Surrogate-model predictions (not first-principles results).

Compound	Space group	System	Functional	Result
Ga2Mg3O6	P63/mmc, No. 194	-	ML-r²SCAN+rVV10	∂Eg/∂p 28 meV/GPa
MgNiO5S	C2/c, No. 15	-	ML-r²SCAN+U	largest phonon band gap 266 1/cm
barium ferrate	I41/amd, No. 141	calculated at 300 K	ML-r²SCAN	lattice thermal conductivity κl in the c direction 2.83 W/mK
Cd3S16Sb9	Cmc21, No. 36	-	ML-r²SCAN	atomisation energy per atom 3.00 eV per atom
Li3N8Y3Zr3	Pm, No. 6	neutral Y vacancy, at the Y-rich extreme	ML-r²SCAN	E_f (unrelaxed) 11.0 eV
Cu2GaNbO6	P-1, No. 2	-	ML-r²SCAN	phonon contribution to the Helmholtz free energy (T = 50 K) 66.2 meV per atom
PrS3Yb	Cmcm, No. 63	-	ML-r²SCAN+rVV10	L* 51.0
CoO3Sc	R-3, No. 148	-	ML-r²SCAN+U	specific heat at constant volume at 298 K 0.597 kJ/(kg K)